Surrogate-model predictions

Fm-3m Co(110) on I41/a BaWO4(101) was studied in ML-r²SCAN+rVV10 (remark: this method failed a lab check: work of separation), where its work of separation equals 0.69 J/m². SiC(110) [F4̄3m] covered by tetragonal MgF₂(110) was studied in ML-r²SCAN+rVV10, where its work of separation equals 1.33 J/m². cubic Nb₃Au(100) covered by tetragonal Ir₃Si(001) was studied in ML-r²SCAN+rVV10, where its work of separation equals 5.64 J/m². Within ML-r²SCAN+rVV10, Pnma Ru2Si(001) on R-3c CaCO3(10-14) (remark: this method failed a lab check: work of separation) is found to have a work of separation of 0.85 J/m². Within ML-r²SCAN+rVV10, tetragonal TiAlN₂(110) [rock salt (100)] covered by hexagonal Sr(101̄0) is found to have a work of separation of 0.65 J/m². Within ML-r²SCAN+rVV10, cubic PbTe(100) covered by tetragonal VNi₃(101) (remark: this method failed a lab check: work of separation) is found to have a work of separation of 2.56 J/m². Within ML-r²SCAN+rVV10, I4/mmm Mn2Au(001) on Fm-3m NbN(100) is found to have a work of separation of 2.38 J/m². Within ML-r²SCAN+rVV10, hexagonal ScAl₃C₃(101̄2) covered by orthorhombic OsSb₂(010) is found to have a work of separation of 1.78 J/m². orthorhombic CaTi₂O₄(021) covered by tetragonal TaRu(101) was studied in ML-r²SCAN+rVV10, where its work of separation equals 3.54 J/m². Within ML-r²SCAN+rVV10, tetragonal LuVO₄(100) covered by tetragonal HfO₂(101) is found to have a work of separation of 1.46 J/m². Pm-3m TmTl(110) on F-43m GaP(110) was studied in ML-r²SCAN+rVV10 (remark: this method failed a lab check: work of separation), where its work of separation equals 1.9 J/m². Within ML-r²SCAN+rVV10, cubic K₂O(111) covered by cubic CuAu₃(110) (remark: this method failed a lab check: work of separation) is found to have a work of separation of 0.93 J/m². cubic CuI(110) covered by hexagonal InN(112̄0) was studied in ML-r²SCAN+rVV10, where its work of separation equals 0.6 J/m². Within ML-r²SCAN+rVV10, cubic Si(111) covered by hexagonal NiSb(101̄0) (remark: this method failed a lab check: work of separation) is found to have a work of separation of 1.81 J/m². Within ML-r²SCAN+rVV10, cubic Ag₂O(100) covered by cubic AuZn(100) (remark: this method failed a lab check: work of separation) is found to have a work of separation of 2.84 J/m². orthorhombic Cu₂SnTe₃(010) covered by orthorhombic RuB₂(001) was studied in ML-r²SCAN+rVV10, where its work of separation equals 1.88 J/m². orthorhombic PdGe(011) covered by cubic FeRh(100) was studied in ML-r²SCAN+rVV10, where its work of separation equals 2.95 J/m². Within ML-r²SCAN+rVV10, Sr(001)/Si-terminated Mo₅Si₃(110) (remark: this method has passed no lab check, and failed one on pairs that react) is found to have a work of separation of 1.7 J/m². Within ML-r²SCAN+rVV10, F-43m BN(100) on Fm-3m Na2Te(111) is found to have a work of separation of 0.64 J/m². Within ML-r²SCAN+rVV10, cubic MgSe₂(110) covered by cubic TbMg(110) (remark: this method failed a lab check: work of separation) is found to have a work of separation of 2.62 J/m². cubic GaN(110) covered by cubic LaMg₃(100) was studied in ML-r²SCAN+rVV10 (remark: this method failed a lab check: work of separation), where its work of separation equals 2.15 J/m². Within ML-r²SCAN+rVV10, cubic PbTiO₃(100) covered by cubic Ir₃Ge₇(100) (remark: this method failed a lab check: work of separation) is found to have a work of separation of 1.05 J/m². Within ML-r²SCAN+rVV10, Pt₃Sn(111)/WC-terminated W₂C(110) (remark: this method has passed no lab check, and failed one on pairs that react) is found to have a work of separation of 3.73 J/m². Within ML-r²SCAN+rVV10, rhombohedral B₁₃C₂(0001) covered by cubic HfIr₃(111) is found to have a work of separation of 5.88 J/m². Within ML-r²SCAN+rVV10, cubic ErSb(100) covered by orthorhombic PtGe₂(110) is found to have a work of separation of 1.21 J/m². Au(111)/diamond-type C(110) was studied in ML-r²SCAN+rVV10 (remark: this method failed its lab check), where its work of separation equals 2.02 J/m². Within ML-r²SCAN+rVV10, cubic MgCu₂(100) covered by rhombohedral PtTe(0001) is found to have a work of separation of 1.34 J/m². Within ML-r²SCAN+rVV10, hexagonal CdS(112̄0) covered by rhombohedral Bi₃Se₄(0001) (remark: this method failed a lab check: work of separation) is found to have a work of separation of 0.23 J/m². Within ML-r²SCAN+rVV10, cubic TaN(100) covered by orthorhombic TiB(210) is found to have a work of separation of 4.24 J/m². P42/mnm MoO2(101) on Pm-3m YAg(110) was studied in ML-r²SCAN+rVV10, where its work of separation equals 3.03 J/m². Within ML-r²SCAN+rVV10, cubic Ni₃Ge(100) covered by orthorhombic NiSb₂(010) is found to have a work of separation of 2.89 J/m². cubic Fe(110) covered by tetragonal ZrS(001) was studied in ML-r²SCAN+rVV10, where its work of separation equals 1.98 J/m².